Values estimated by a neural network for real and hypothetical materials

Compound & Space group & Theory & Incompressibility [GPa] \\
\hline
Ni₃P₂Se₈ & P3̄m1 & ML-r²SCAN+rVV10 & 22 \\